Wherever a method is named below, the value is a machine-learned estimate of what it would give, not a calculation or measurement. Some random noise has been added.

Note on orthorhombic perovskite-type LaScO3(100) covered first with 2.2e14 N atoms per square centimetre and then with Mo(110) (remark: this method failed a lab check: a work of adhesion's change between two substrates): work of adhesion (energy per area to part the interface into relaxed surfaces, leaving the impurity where the energy is lower) with ML-predicted r2SCAN+rVV10 is 2.0 J/m².
We report the ML-predicted r2SCAN+rVV10 impurity-modified work of separation for In(101) deposited over S at an areal density of 6.5 nm^-2 on Mo-ended CuAl2-type Mo2B(001) (remark: this method has passed no lab check, and failed one on pairs that react) as about 1.1 J/m2.
Entry for Au(001) in contact with ReB2(10-10) (rhenium diboride structure) across an interface containing C at a coverage of 1 ML (remark: this method has passed no lab check, and failed one on pairs that react): ML-predicted r2SCAN+rVV10 relaxed adhesion energy (work per area to split the interface, minimized over which surface keeps the impurity) = about 1.4 J/m2.
Modelling the Bi(0001)-on-TaN-ended TaN(10-11) (tungsten carbide structure) interface carrying B at 0.83 monolayer coverage (remark: not checked against measurements) with ML-predicted r2SCAN, one finds that the relaxed interfacial work of separation is about 0.77 J/m2.
